Crystal	Symmetry	Case	Theory	Remark	Result
InAs/In0.25Al0.1875Ga0.5625As grown on GaAs(110)	-	-	ML-HSE06+SOC	this method failed a lab check	electron barrier from InAs into In0.25Al0.1875Ga0.5625As 0.59 eV
SrCo3(V2O7)2	P21/c	-	ML-r²SCAN+U	-	bulk modulus K 88 GPa
Y2Ru3Ir	R-3m	(20-25) surface	ML-DFT (r2SCAN)	-	E_vac − EF 3.50 eV
orthorhombic B1 Ga1	Cmcm, no. 63	(011)-oriented surface	ML-DFT (r2SCAN)	-	E_vac − EF 4.43 eV
amorphous Ge20Sb6Se74	-	-	ML-r²SCAN+rVV10	a learned potential made the glass	formation energy per atom -0.13 eV per atom
rhombohedral Hf1 O6 Sc2 Sn1	R3, no. 146	-	ML-DFT (r2SCAN)	-	formation energy -3.24 eV per atom
CuS2 on top of O-terminated diamond(100)	-	-	ML-DFT (r2SCAN)	-	interfacial energy per unit area (γ_int) -0.98 J/m2
crystalline Rh3Nb on amorphous Al2O3	-	-	ML-DFT (r2SCAN)	a learned potential made the glass; this method failed a lab check	effective work function (EWF) 4.67 eV
orthorhombic Co1 Hf1 Zn2	Pmmn, no. 59	(010)-oriented surface	an ML model of the study of adsorption in HSE06 (starting from r²SCAN+rVV10's structures)	-	COOH adsorption energy (HSE06) -1.85 eV
hexagonal Ba1 Mg1 O2	P6_322, no. 182	-	ML-DFT (r2SCAN)	-	hole effective mass mp* 3.13 m0
tetragonal Re1 Sb5 Zr10	I422, no. 97	-	ML-DFT (r2SCAN)	-	shear modulus of elasticity 58 GPa
CaPb3Se4	Cmmm	-	ML-hybrid DFT (HSE06)	-	high-frequency relative permittivity 11.8
film of InSe(0001) (P6_3/mmc) on orthorhombic CsF(001)	-	-	ML-r²SCAN+rVV10 with HSE06 band edges	-	hole barrier from InSe into CsF 1.40 eV
AlGaN (Al content 68.75%)/Mg0.3125Cd0.0625Zn0.625O grown on GaN(0001)	-	-	ML-HSE06+SOC	this method failed a lab check	hole barrier from Al0.6875Ga0.3125N into Mg0.3125Cd0.0625Zn0.625O -0.22 eV
Ce5Ir2O12	P-1	-	ML-DFT (r2SCAN)	-	formation energy -3.01 eV per atom
GaAsP (P content 56.25%)/GaAs grown on GaAs(110)	-	-	ML-HSE06+SOC	this method failed a lab check	electron barrier from GaAs0.4375P0.5625 into GaAs -0.19 eV
monoclinic Cu2 Ge1 Hg1 S3 Se1	Cm, no. 8	substitutional F impurity at the S site	ML-hybrid DFT (HSE06)	further charges may be stable	(1+/0) donor level above the valence band 0.93 eV
monoclinic Ca21 Cu14 Mg2 O40 Sr3	C2/m, no. 12	-	ML-r²SCANh	without LO-TO splitting	top zone-centre optical mode 655 cm^-1
amorphous tin-germanium-selenium (27 at.% Sn, 32 at.% Ge and 41 at.% Se)	-	-	ML-r²SCAN with HSE06's shift	a learned potential made the glass; this method failed a lab check	predicted Tauc gap 0.53 eV
trigonal Ge2Sb2Te5(0001) deposited on monoclinic Ag2ZnSiO4(010)	-	-	ML-r²SCAN+rVV10	this method failed a lab check	work of interfacial separation 0.55 J/m2
tetragonal Co2 P2 Y1	P4/nmm, no. 129	-	ML-DFT (r2SCAN)	-	bulk modulus K 171 GPa
trigonal Ca1 O6 Sc2 Sn1	P3m1, no. 156	-	ML-r²SCAN+rVV10	-	predicted band gap 4.13 eV
indium in ruthenium at 450 K	-	-	ML-DFT (r2SCAN)	-	Gibbs free energy of grain boundary segregation -0.75 eV
P41212 TeO2(110) on R-3m RbNdSe2(0001)	-	-	ML-r²SCAN+rVV10 with HSE06 band edges	4f levels left out	hole barrier from TeO2 into RbNdSe2 -1.69 eV